In0.3125Al0.6875As0.0625P0.9375/In0.625Al0.3125Ga0.0625As0.1875P0.8125 heterojunction on GaAs(001) / ML-HSE06 + SOC (remark: this method failed a lab check) / valence-band edge of In0.3125Al0.6875As0.0625P0.9375 above that of In0.625Al0.3125Ga0.0625As0.1875P0.8125: -0.31 eV
Mn11Ge8 [Pnma] / ML-r2SCAN meta-GGA / Drude plasma energy ħΩ_p: 2.04 eV
Sr2CuF6 [P-1] / ML-r2SCAN meta-GGA / me*: 24.2 m₀
interface between Ta3Rh and a-HfSiO4, with 2 O/nm² at the interface / ML-r2SCAN meta-GGA (remark: a learned potential made the glass; this method failed a lab check) / Φm,eff: 4.29 eV
FrNdBeF6 [P3m1] / ML-r2SCAN meta-GGA / me*: 0.59 m₀
FeAu6In2 [P-62m] / ML-DFT (PBEsol) / incompressibility: 131 GPa
LaZnAsO [P4/nmm], Eu substituting for La (Eu_La) / ML-HSE06 hybrid DFT (remark: further charges may be stable) / transition level ε(0/-) measured from the VBM: 0.56 eV
C4H4KN3O5 (0 0 1) surface [P21/c] / ML-r²SCAN+rVV10 / E_vac − E_VBM: 6.33 eV
Pt3CuAl2 (10-10) surface [P-3m1] / ML-r2SCAN meta-GGA / surface energy γ: 1.64 J m⁻²
non-crystalline Se-Ge-Sb (19 at.% Ge and 12 at.% Sb, balance Se) / ML-r²SCAN+D3 (remark: a learned potential made the glass) / estimated electronic band gap ignoring tail states: 1.68 eV
PbCO3 (lead carbonate) [Pnma], Pd substituting for Pb (Pd_Pb) / ML-r²SCAN with HSE06 band edges (remark: further charges may be stable) / transition level ε(0/-) measured from the VBM: 2.93 eV
amorphous SiO2/HfO2 with an oxide layer of 75% Y and 25% Mg / ML-r2SCAN meta-GGA (remark: a learned potential made the glass; this method failed a lab check; the HfO2 is largely crystalline) / threshold voltage shift: -0.390 V
IrO2(110) contact to ML SnSe2 / ML-r²SCAN+rVV10 / Wad (unrelaxed): 0.70 J m⁻²
InP/Al0.9375In0.0625As heterojunction on Al0.5625Ga0.4375Sb(001) / ML-HSE06 + SOC (remark: this method failed a lab check) / conduction-band edge of In0.0625Al0.9375As above that of InP: 0.38 eV
Sb(0001) in contact with ZrO2(210) (polar orthorhombic hafnia type) / ML-r²SCAN+rVV10 with HSE06 band edges / φBn: 2.46 eV
non-crystalline Ge-Se-Sn (39 at.% Se and 17 at.% Sn, balance Ge) / ML-r²SCAN+rVV10 (remark: a learned potential made the glass) / mass density: 5.24 g/cm3